Approximate values from a learned model for known or invented materials (not simulated directly)

| crystal | space group | case | theory | remark | result |
|---|---|---|---|---|---|
| CdHgSeS | No. 160 | In_Cd defect | ML-DD-RSH-CAM | further charges may be stable | charge-state transition level (+/0) referenced to the VBM 0.95 eV |
| MoS2 monolayer contacted by VSe2 | - | - | ML-r2SCAN+rVV10 | - | unrelaxed separation energy per unit area 0.31 J/m² |
| AgFeSc3Pu3Na6O20 | No. 2 | (1-10) surface plane | ML-r2SCAN+U | - | surface energy γ 0.82 J/m² |
| VLiSb2Se6 | No. 1 | interstitial lithium (Li_i) diffusion, ion charge: 1, path: the easiest | ML-HSE06 on a learned potential's paths | - | migration energy 0.34 eV |
| NaSbO3–LaxY1−xScO3 (x = 0.5) heterointerface, coherently strained to (001)-oriented SrTiO3 | - | - | an ML model of a dielectric-dependent hybrid+SOC | this method failed a lab check | valence band discontinuity ΔEv (positive if higher in the first layer) -0.91 eV |
| BL SiCl | - | - | ML-r2SCAN+rVV10 | this method failed a lab check | ideal work of separation 0.169 J/m² |
| U2MnSnP2Ru | No. 8 | - | ML-r2SCAN | - | estimated band gap Eg 0.00 eV |
| PtS2 monolayer contacted by Sb(0001) | - | - | ML-r2SCAN+rVV10 | - | unrelaxed separation energy per unit area 0.26 J/m² |
| PdBa8O2 | No. 12 | - | ML-r2SCAN+rVV10 | - | estimated band gap Eg 0.00 eV |
| CdHAsTeO6 | P21 | - | ML-r2SCAN | - | shear modulus 29.0 GPa |
| SnGa5In | No. 123 | - | ML-r2SCAN | - | heat of formation 0.17 eV/atom |
| hexagonal CdSe(11-20)/La2GeI2(0001) | - | - | ML-r2SCAN+rVV10 with HSE06 band edges | - | valence band discontinuity ΔEv (positive if higher in the film) -0.75 eV |